* monoclinic BaNa6Cu3N2O12 [C2/m]: ML-r²SCAN+rVV10 bulk modulus 64 GPa
* C15H13ClN2 [P-1]: ML-HSE06 hybrid DFT estimated band gap 3.56 eV